Estimated by a model fitted to DFT

formula & symmetry & case & method & result \\
\hline
monoclinic HfO2 & - & La-on-Hf substitution paired with an empty Hf lattice site at nearest-neighbour distance & ML-HSE06 & binding energy (positive if they attract) (La_Hf(-1) + v_Hf(-2) → La_Hf–v_Hf(-3)) 0.77 eV \\
4H-SiC & P63mc & nearest-neighbor pair of Sn in place of one Si atom and N on the Si site & surrogate HSE06 & complex binding energy for total charge -1 0.39 eV \\
bixbyite In2O3 & - & Be replacing an In atom paired with substitutional La on the In sublattice & ML-predicted HSE06 & energy lowering upon pairing, Be_In(0) + La_In(0) → Be_In–La_In(0) 0.58 eV \\
α-Al2O3 & - & Cu interstitial beside an O vacancy & estimated HSE06 & pair binding energy (v_O(+2) + Cu_i(+1) → v_O–Cu_i(+3)) 0.21 eV \\
bixbyite Y2O3 & - & substitutional La on the Y site with Na at a site normally held by Y as its nearest neighbour & surrogate HSE06 & binding energy for La_Y(0) + Na_Y(0) → La_Y–Na_Y(0) 0.41 eV \\
cubic Sc2O3 & Ia-3 & Li_Sc substitution next to a silicon atom occupying an oxygen site & estimated HSE06 & pair binding energy (Li_Sc(-2) + Si_O(+6) → Li_Sc–Si_O(+4)) 4.66 eV \\
hexagonal La2O3 & - & Cl on O's site next to N on O's site & ML-estimated HSE06 & reaction energy gain for Cl_O(0) + N_O(-1) → Cl_O–N_O(-1) 0.12 eV \\
diamond cubic Si & - & single Zr atom replacing Si directly beside a single In atom replacing Si & ML-estimated HSE06 & energy gain upon In_Si(0) + Zr_Si(0) + h⁺ → In_Si–Zr_Si(+1) 0.51 eV \\
β-Si3N4 & P63/m & single Ca atom replacing Si next to one P atom in place of a host Si atom & estimated HSE06 & neutral binding energy 4.8 eV \\
bulk 2H-MoS2 & - & substitutional Ge on the Mo sublattice paired with Si substituting for S & surrogate HSE06 & reaction energy gain for Ge_Mo(0) + Si_S(0) → Ge_Mo–Si_S(0) 0.87 eV \\
wurtzite ZnO & P63mc & complex of potassium substituting for zinc and titanium in place of one zinc atom & estimated HSE06 & binding energy of the neutral pair 3.41 eV \\
hexagonal GaN & - & 1NN complex of one Ta atom in place of a host Ga atom with one As atom in place of a host N atom & ML-predicted HSE06 & charge-conserving binding energy for As_N(0) + Ta_Ga(+2) → As_N–Ta_Ga(+2) 0.13 eV \\
zinc-blende GaAs & F-43m & Al_Ga-F_i complex & ML-HSE06 & Fermi-level-dependent binding energy at the conduction band's bottom 0.23 eV \\
β-Ga2O3 & - & Ga monovacancy with Ta at a site normally held by Ga as its nearest neighbour & ML-HSE06 & binding energy (positive if they attract) (Fermi level at the conduction band's bottom) 1.55 eV \\
zinc-blende SiGe & F-43m & complex of a Zn_Ge substitution and a N_i interstitial, an ordered alloy & ML-HSE06 & binding energy in the neutral charge state 1.38 eV \\
zinc-blende InP & - & Fe replacing an In atom paired with a Fe atom at an interstitial site & ML-HSE06 & binding energy associated with Fe_In(0) + Fe_i(+1) → Fe_In–Fe_i(+1) 0.78 eV \\